Learned estimates of DFT results:

Task: estimate the ML-r²SCAN+rVV10 result for rhombohedral Na4MgP2 (No. 160).
Answer: bulk modulus 32 GPa

Task: estimate the ML-r2SCAN meta-GGA result for cubic Mg2Pd6Be (No. 225).
Answer: bulk modulus 141 GPa

Q: What does ML-r²SCAN+rVV10 give for CrNiMoPdO9 (P312)?
A: The bulk modulus is 91 GPa.

Task: estimate the ML-r2SCAN meta-GGA result for tetragonal SrHf4 (No. 139).
Answer: bulk modulus 54 GPa

Q: What does ML-r2SCAN meta-GGA give for BaV3NS4 (Pmmm)?
A: The bulk modulus is 71 GPa.

Task: estimate the ML-r2SCAN meta-GGA result for Ta4Ni2Pt3 (Imm2).
Answer: bulk modulus 252 GPa

Q: What does ML-r²SCAN+rVV10 give for Sc2Hf3Pt4 (Pnma)?
A: The bulk modulus is 152 GPa.

Task: estimate the ML-r2SCAN meta-GGA result for YAuZn2 (Cmcm).
Answer: bulk modulus 94 GPa